TlPdCl2 (R-3m) / ML-HSEsol / ε(0): 12.0
Rb$_4$Tl$_2$GaFeO$_8$ (P1, No. 1) / ML-r²SCAN+U and HSE06 / ε(0): 10.4
Cu2MgPbS4 (P21/c) / ML-r²SCAN and r²SCAN+rVV10 / ε(0): 16.6
Cu$_2$ZrCl$_8$ (I222, No. 23) / ML-r²SCAN and HSE06 / ε(0): 5.89
Cs2PtI6 (P-3m1) / ML-r²SCAN0 / ε(0): 7.4
wurtz-kesterite Li$_2$CoSnS$_4$ / ML-r²SCAN and PBEsol+U / ε(0): 8.1
Ti6IrNbO16 (C2, #5) / ML-r²SCAN+U and HSE06 / ε(0): 76
InAl$_2$N$_3$ (Cmc2$_1$, No. 36) / ML-r²SCANh / ε(0): 9.2